# ML estimates for possibly hypothetical materials

compound, method, minimum atom–atom distance between film and substrate [angstrom]
MgAl2O4(100) (Fd-3m)/TaSi2(10-10) (P6_422) interface, ML-r2SCAN+rVV10, 1.84
Mo2C(010) (Pbcn)/Y2MoO6(010) (C2/c) interface, ML-r2SCAN+rVV10, 1.96
Ti5Si3(10-10) (P6_3/mcm)/Ba2HfS4(001) (I4/mmm) interface, ML-r2SCAN+rVV10, 2.42
MgBr2(0001) (P-3m1)/Ru4Si3(001) (Pnma) interface, ML-r2SCAN+rVV10, 2.89